# Predictions of a model fitted to DFT for possibly hypothetical materials

A neutral indium vacancy in Au₂InGaO₆ in C2/c, #15 (In-rich) was studied in ML-r2SCAN meta-GGA, where its E_form equals 8.08 eV.
A neutral palladium vacancy in Sr₂Pd₃Ga in R-3m, #166 (Pd-rich) was studied in ML-r2SCAN meta-GGA, where its E_form equals 1.79 eV.